At the ML-r²SCAN+U level, chromatite (calcium chromate) (remark: without LO-TO splitting) shows a top zone-centre optical mode of 966 cm⁻¹.
At the ML-r²SCAN level, non-crystalline Pb23.2Bi21.4O55.4 (remark: a learned potential made the glass) shows a static relative permittivity εr of 21.0.